Machine-learning estimates, not calculations

- HfO2 [Pca21], interstitial Be next to interstitial O: estimated HSE06 (remark: shallow levels aren't counted) (4-/2-) charge transition level above the VBM 5.66 eV
- BN [F-43m, No. 216], beryllium hopping between interstitial positions, zinc-blende, 2+ charge state: ML-estimated r2SCAN migration barrier 1.19 eV
- monoclinic Ga2O3, vacancy on the oxygen sublattice neighboring a nitrogen interstitial: estimated HSE06 pair binding energy for V_O•• + N_i′ ⇌ (V_O-N_i)• (positive = bound) 2.86 eV
- B1 MgO, calcium incorporated on the magnesium sublattice neighboring a copper interstitial: ML-HSE06 pair binding energy for Ca_Mg× + Cu_i• ⇌ (Ca_Mg-Cu_i)• (positive = bound) 0.1 eV
- zircon-type ZrSiO4, titanium incorporated on the zirconium sublattice neighboring yttrium incorporated on the silicon sublattice: estimated HSE06 pair binding energy for neutral defects (positive = bound) 0.72 eV
- rutile (TiO2), tellurium incorporated on the oxygen sublattice neighboring a carbon interstitial: ML-HSE06 (remark: shallow levels aren't counted) (2+/4+) charge transition level above the VBM 2.21 eV
- Ge-I, beryllium at a substitutional site neighboring tin at a substitutional site: surrogate HSE06 pair binding energy for Be_Ge′′ + Sn_Ge× ⇌ (Be_Ge-Sn_Ge)′′ (positive = bound) 0.01 eV
- cubic ZnS, hydrogen interstitial neighboring a nitrogen interstitial: ML-estimated HSE06 pair binding energy for H_i• + N_i× ⇌ (H_i-N_i)• (positive = bound) 0.92 eV
- alpha-GaN, aluminum incorporated on the gallium sublattice neighboring chlorine incorporated on the nitrogen sublattice: ML-HSE06 pair binding energy for Al_Ga× + Cl_N× ⇌ (Al_Ga-Cl_N)× (positive = bound) 0.15 eV
- ordered Hf0.5Zr0.5O2 [Pc, No. 7], aluminum incorporated on the hafnium sublattice neighboring titanium incorporated on the zirconium sublattice, an ordered alloy: ML-HSE06 (remark: shallow levels aren't counted) (2-/-) charge transition level above the VBM 4.02 eV
- low quartz (SiO2), lithium incorporated on the silicon sublattice neighboring a copper interstitial: surrogate HSE06 (remark: shallow levels aren't counted) (2-/-) charge transition level below the CBM 3.41 eV
- bixbyite In2O3 [Ia-3, No. 206], silicon incorporated on the indium sublattice neighboring titanium incorporated on the indium sublattice: ML-HSE06 pair binding energy for Fermi level at the host's own trapped hole's level (positive = bound) -0.03 eV
- beta-Si3N4 [P63/m], Ga on N's site next to Ge on Si's site: surrogate HSE06 pair binding energy for neutral defects (positive = bound) 0.57 eV
- alpha-Al2O3, cadmium incorporated on the aluminum sublattice neighboring tin incorporated on the aluminum sublattice: ML-HSE06 pair binding energy for Cd_Al× + Sn_Al• ⇌ (Cd_Al-Sn_Al)• (positive = bound) 0.13 eV
- 2H-MoS2 [P63/mmc, No. 194], rhenium incorporated on the molybdenum sublattice neighboring tin incorporated on the molybdenum sublattice: ML-predicted HSE06 pair binding energy for Re_Mo• + Sn_Mo′ ⇌ (Re_Mo-Sn_Mo)× (positive = bound) 0.43 eV
- cubic GaP, nickel incorporated on the gallium sublattice neighboring a vacancy on the gallium sublattice: ML-estimated HSE06 pair binding energy for neutral defects (positive = bound) 0.47 eV
- wurtzite AlN [P63mc], Ca on Al's site next to Sn on Al's site: surrogate HSE06 pair binding energy for EF = Ev + Eg/2 (positive = bound) 0.53 eV
- zinc blende GaAs [F-43m, No. 216], tin incorporated on the gallium sublattice neighboring a beryllium interstitial: ML-HSE06 pair binding energy for Sn_Ga• + Be_i× ⇌ (Sn_Ga-Be_i)• (positive = bound) 0.22 eV
- 4H-SiC, aluminum incorporated on the silicon sublattice neighboring a nitrogen interstitial: ML-HSE06 pair binding energy for EF = Ev + Eg/2 (positive = bound) 0.42 eV
- B4 ZnO, chlorine incorporated on the oxygen sublattice neighboring the zinc self-interstitial: ML-HSE06 (remark: shallow levels aren't counted) (+/3+) charge transition level above the VBM 2.31 eV
- zinc blende AlAs, calcium incorporated on the aluminum sublattice neighboring scandium incorporated on the aluminum sublattice: estimated HSE06 pair binding energy for neutral defects (positive = bound) 0.02 eV
- tetragonal rutile SnO2, scandium incorporated on the tin sublattice neighboring a carbon interstitial: surrogate HSE06 (remark: shallow levels aren't counted) (+/3+) charge transition level below the CBM 0.39 eV
- diamond cubic Si, phosphorus at a substitutional site neighboring a sodium interstitial: ML-estimated HSE06 (remark: shallow levels aren't counted) (0/2+) charge transition level above the VBM 0.84 eV
- m-ZrO2, germanium incorporated on the zirconium sublattice neighboring a cobalt interstitial: ML-HSE06 pair binding energy for neutral defects (positive = bound) 1.01 eV
- InGaZnO4 [P2/m, No. 10], germanium incorporated on the indium sublattice neighboring scandium incorporated on the gallium sublattice, an ordered alloy: estimated HSE06 pair binding energy for Ge_In• + Sc_Ga× ⇌ (Ge_In-Sc_Ga)• (positive = bound) 0.08 eV
- alpha-quartz GeO2 [P3121], Li on Ge's site next to N on O's site: ML-predicted HSE06 pair binding energy for neutral defects (positive = bound) 3.41 eV
- rhombohedral LaAlO3, selenium incorporated on the oxygen sublattice neighboring titanium incorporated on the lanthanum sublattice: ML-predicted HSE06 (remark: shallow levels aren't counted) (3+/5+) charge transition level above the VBM 0.66 eV
- cubic BAs [F-43m, No. 216], sulfur incorporated on the arsenic sublattice neighboring titanium incorporated on the boron sublattice: estimated HSE06 pair binding energy for S_As• + Ti_B× ⇌ (S_As-Ti_B)• (positive = bound) 0.71 eV
- sphalerite-type CdTe, nitrogen interstitial neighboring an oxygen interstitial: estimated HSE06 (remark: shallow levels aren't counted) (-/0) charge transition level above the VBM 0.73 eV
- tungstenite (WS2) [P63/mmc, No. 194], aluminum incorporated on the tungsten sublattice neighboring silicon incorporated on the tungsten sublattice: surrogate HSE06 (remark: shallow levels aren't counted) (3-/2-) charge transition level above the VBM 0.94 eV
- zinc blende Si0.5Ge0.5, fluorine incorporated on the silicon sublattice neighboring sulfur incorporated on the germanium sublattice, an ordered alloy: ML-predicted HSE06 (remark: shallow levels aren't counted) (+/2+) charge transition level above the VBM 0.08 eV